Values estimated by a neural network for materials that may not exist.

According to ML-DFT-r2SCAN, a (100)-oriented surface of SnZr$_{3}$O$_{7}$ in P2$_{1}$/m (from the bulk band edges) has an IP of 5.47 eV.

According to ML-r2SCAN+rVV10, a (100)-oriented surface of K$_{2}$CaEuSb$_{2}$ in P-4m2 (from the bulk band edges) has an IP of 2.27 eV.

At the ML-DFT-HSE06 level, a (0001)-oriented surface of TiP$_{2}$O$_{6}$Br$_{2}$ in P-3 (from the bulk band edges) shows an IP of 7.89 eV.

At the ML-DFT-r2SCAN level, a (11-20)-oriented surface of SrFeSbO$_{6}$ in P312 (from the bulk band edges) shows an IP of 7.28 eV.

According to ML-DFT-r2SCAN, a (111)-oriented surface of cubic CaF$_{2}$ (from the bulk band edges) has an IP of 8.65 eV.

According to ML-r2SCAN+rVV10, a (100)-oriented surface of YHfInF$_{6}$ in P2$_{1}$2$_{1}$2$_{1}$ (from the bulk band edges) has an IP of 4.92 eV.

At the ML-DFT-HSE06 level, a (20-1)-oriented surface of ordered ZnSnAs$_{0.5}$P$_{1.5}$ in C2 (from the bulk band edges) shows an IP of 5.25 eV.

According to ML-DFT-HSE06, a (10-1)-oriented surface of CaYF$_{5}$ in P2$_{1}$/c (from the bulk band edges) has an IP of 9.85 eV.

According to ML-DFT-HSE06, a (010)-oriented surface of Sc$_{2}$GeS$_{5}$ in Imm2 (from the bulk band edges) has an IP of 7.10 eV.

According to ML-DFT-HSE06, a (011)-oriented surface of Li$_{2}$Ag$_{4}$Te$_{3}$ in P2$_{1}$/c (from the bulk band edges) has an IP of 4.82 eV.

According to ML-DFT-HSE06, a (10-10)-oriented surface of Ra$_{3}$SeS$_{2}$ in P-3m1 (from the bulk band edges) has an IP of 4.60 eV.

At the ML-DFT-r2SCAN level, a (10-11)-oriented surface of BiF$_{3}$ in P6$_{3}$/mmc (from the bulk band edges) shows an IP of 8.23 eV.

According to ML-r2SCAN+U, a (01-12)-oriented surface of RaNi$_{3}$Ta$_{2}$O$_{8}$(OH)$_{2}$ in R-3m (from the bulk band edges) has an IP of 5.21 eV.

According to ML-DFT-HSE06, a (10-12)-oriented surface of Ba$_{3}$MgV$_{2}$O$_{9}$ in P6$_{3}$/mmc (from the bulk band edges) has an IP of 6.73 eV.

According to ML-DFT-HSE06, a (10-11)-oriented surface of ZnPtTeO$_{6}$ in P312 (from the bulk band edges) has an IP of 8.47 eV.

According to ML-DFT-HSE06, the (10-10) surface of NiScIO6 in P-31c (from the bulk band edges) has an IP of 7.84 eV.

According to ML-DFT-r2SCAN, the (010) surface of RaMg3FeBH11 in P21/c (from the bulk band edges) has an IP of 3.99 eV.

According to ML-DFT-HSE06, a (11-1)-oriented surface of Na$_{2}$BeO$_{2}$ in C2/m (from the bulk band edges) has an IP of 4.77 eV.

At the ML-r2SCAN+U level, a (20-1)-oriented surface of Sr$_{2}$NiWO$_{6}$ in C2/m (from the bulk band edges) shows an IP of 4.95 eV.

According to ML-DFT-r2SCAN, a (010)-oriented surface of CaP$_{2}$ in P2$_{1}$/c (from the bulk band edges) has an IP of 3.31 eV.

At the ML-r2SCAN+rVV10 level, a (102)-oriented surface of YGaGeTe$_{4}$ in I-4 (from the bulk band edges) shows an IP of 4.99 eV.

At the ML-DFT-HSE06 level, a (001)-oriented surface of Ba$_{2}$WO$_{5}$ in Pnma (from the bulk band edges) shows an IP of 4.67 eV.

According to ML-DFT-HSE06, a (010)-oriented surface of Ba$_{7}$B$_{4}$Se$_{13}$ in C2/c (from the bulk band edges) has an IP of 4.75 eV.

At the ML-DFT-r2SCAN level, a (100)-oriented surface of Ba$_{2}$ZnCrO$_{6}$ in I4/m (from the bulk band edges) shows an IP of 5.86 eV.